Crystal & Symmetry & Case & Functional & Remark & Result \\
\hline
monoclinic UICl3 & C2/m, no. 12 & - & ML-r²SCAN+rVV10 & - & shear modulus 8.1 GPa \\
monoclinic La4CSeS2 (101) & P2/m, no. 10 & - & ML-r²SCAN+rVV10 & - & work function 2.49 eV \\
Pu2Al4Tl8As2Se11 & Pc & - & ML-DFT-HSE06 & without LO-TO splitting & top optical phonon 395 cm-1 \\
Ce2MnCdI6Cl6 & P-1 & - & ML-r²SCAN+U+rVV10 & - & mean electron mass 36 m_e \\
tetragonal FeGeF7 (100) & P4/mbm, no. 127 & - & ML-r²SCAN+U & - & surface energy 0.49 J/m2 \\
triclinic magnesium boronitride & P-1, no. 2 & - & ML-DFT-r2SCAN & - & predicted band gap 2.08 eV \\
LiCu3As4S4 & P1 & - & ML-DFT-HSE06 & - & predicted band gap 1.36 eV \\
monoclinic yttrium nickel manganite & C2/m, no. 12 & 300 K & ML-r²SCAN+U & - & isotopically pure lattice thermal conductivity 7.4 W/(m K) \\
La5O4N2 & P-3m1 & - & ML-DFT-r2SCAN & - & predicted band gap 0.00 eV \\
Ga3Re/zirconia gate stack & - & - & ML-DFT-r2SCAN & a learned potential made the glass; this method failed a lab check & effective work function 3.91 eV \\
non-crystalline hafnium aluminum oxynitride (Al/(Hf+Al) = 0.31, N/(N+O) = 0.43) & - & - & ML-r²SCAN+rVV10 & a learned potential made the glass & formation energy -2.69 eV/atom \\
monoclinic Li4BeCl6 & Cc, no. 9 & - & ML-DFT-HSE06 & - & predicted band gap 7.38 eV \\
cubic Cs2SrPbF6 (110) & Fm-3m, no. 225 & from the bulk band edges & ML-DFT-r2SCAN & - & ionization energy 6.26 eV \\
tetragonal LaYPd6 & P4/mmm, no. 123 & - & ML-DFT-r2SCAN & - & predicted band gap 0.00 eV \\
Fd-3m TiW(100) [bcc (100)] on P63mc InN(10-10), fit 2 & - & - & ML-r²SCAN+rVV10 with HSE06 band edges & this method failed a lab check & electron barrier -0.82 eV \\
monoclinic Nd(SH)2Br & P2_1/m, no. 11 & - & ML-DFT-r2SCAN & - & energy of formation -1.27 eV/atom \\
orthorhombic NbFeAs (101) & Pnma, no. 62 & - & ML-RPBE & - & adsorption energy of OH by RPBE -1.28 eV \\
orthorhombic LiBiTe2 & Fdd2, no. 43 & - & ML-r²SCAN+rVV10 & - & hole mass 0.35 m_e \\
amorphous Si94Ta6 oxynitride with 23% N & - & - & ML-r²SCAN with HSE06's shift & a learned potential made the glass; this method failed a lab check & predicted Tauc gap 4.54 eV \\
tetragonal RbZn2Ga2N2F & I4/mmm, no. 139 & - & ML-DFT-r2SCAN & - & energy of formation -0.68 eV/atom \\
hexagonal Hf3V2SiSnC3 (10-10) & P6_3/mmc, no. 194 & - & an ML model of the study of adsorption in HSE06 (starting from r²SCAN's structures) & - & adsorption energy of O by HSE06 -1.53 eV \\
two-layer BiI(OH)2 slab & - & - & ML-r²SCAN+rVV10 & this method failed a lab check & work of separation 0.499 J/m² \\
orthorhombic La3Rh2Sn7 & Cmmm, no. 65 & - & ML-DFT-r2SCAN & - & plasma frequency 3.51 eV \\
interface between PdGa and In2AsP(001) & - & - & ML-r²SCAN with HSE06 band edges & this method failed a lab check & electron barrier 0.06 eV \\
hexagonal FeCo4Pt & P6/mmm, no. 191 & - & ML-DFT-PBEsol & - & predicted band gap 0.00 eV \\
monoclinic Pd4Si5 (100) & P2_1/m, no. 11 & - & ML-r²SCAN+rVV10 & - & work function 4.81 eV \\
monoclinic Zr2CuCoGa2 & C2/m, no. 12 & - & ML-DFT-r2SCAN & - & energy of formation -0.48 eV/atom \\
orthorhombic ReP5Ga (011) & Immm, no. 71 & - & ML-DFT-r2SCAN & - & surface energy 0.90 J/m2 \\
interface of β-AlxIn1−xGaO3 (x = 0.5) with β-(InxGa1−x)2O3 (x = 0.125) on a (010) β-Al0.5In0.25Ga1.25O3 substrate & - & - & an ML model of a dielectric-dependent hybrid + SOC & this method failed a lab check & electron barrier from the first layer into the second -0.13 eV \\
interface of barium titanate with BaSnxTi1−xO3 (x = 0.5) on a (001) Ba0.5Pb0.5Sn0.5Ti0.5O3 substrate & - & - & an ML model of a dielectric-dependent hybrid + SOC & this method failed a lab check & hole barrier from the first layer into the second 0.50 eV \\
interface of PbSnxTi1−xO3 (x = 0.75) with lead zirconate on a (001) PrScO3 substrate & - & - & an ML model of a dielectric-dependent hybrid + SOC & this method failed a lab check & electron barrier from the first layer into the second 0.28 eV \\
Sc2SrN & P63/mmc & - & ML-DFT-HSE06 & - & predicted band gap 0.00 eV \\